{"formula": "fcc palladium", "case": "Sn at infinite dilution", "xc": "ML-r2SCAN meta-GGA", "heat of solution from its element [eV]": -2.04}
{"formula": "Pd3Cu", "sg": "P-4m2", "xc": "ML-r2SCAN meta-GGA", "plasma frequency [eV]": 5.36}
{"formula": "barium titanate–BaZrxGe1−xO3 (x = 0.25) heterointerface (substrate: Ba0.5Pb0.5Hf0.25Sn0.75O3(001))", "xc": "an ML model of a dielectric-dependent hybrid+SOC", "remark": "this method failed a lab check", "hole barrier from the first layer into the second [eV]": 0.27}
{"formula": "orthorhombic BeRh2O4", "sg": "Pnma", "xc": "ML-r2SCAN meta-GGA", "predicted band gap [eV]": 1.36}
{"formula": "amorphous titanium zinc boron oxide (Ti0.79Zn0.14B0.07O1.825)", "xc": "ML-r2SCAN with HSE06's shift", "remark": "a learned potential made the glass; this method failed a lab check", "predicted Tauc gap [eV]": 4.03}
{"formula": "amorphous tantalum barium oxide (Ta0.89Ba0.11O2.335)", "xc": "ML-r2SCAN+rVV10", "remark": "a learned potential made the glass", "formation energy [eV/atom]": -3.09}
{"formula": "largely disordered Al3Pt/a-Al2O3 gate stack, with 4.5 interfacial O atoms per nm²", "xc": "ML-r2SCAN meta-GGA", "remark": "a learned potential made the glass", "unrelaxed work of separation [J/m²]": 2.72}
{"formula": "Na2LiTlCl4", "sg": "Cmcm", "xc": "ML-r2SCAN+rVV10", "hole mass [m_e]": 2.22}